A fitted model's guesses for real and hypothetical materials (not simulated directly)

With ML-r²SCAN, we obtain for the (115) face of orthorhombic Ti₂V₉N₇ (space group #69) a work function of 3.60 eV.

Calculations on rhombohedral CsInSiO₄ (space group #146) with ML-HSE yield a predicted band gap of 4.64 eV.

With ML-HSE, we obtain for rhombohedral Tl₄Bi₆Sb₅Rh₅O₃₀ (space group #146) a predicted band gap of 1.98 eV.

With ML-r²SCAN, we obtain for the HfO₂/Mo₃Mn interface (remark: a learned potential made the glass) a unrelaxed work of separation of 2.79 J/m².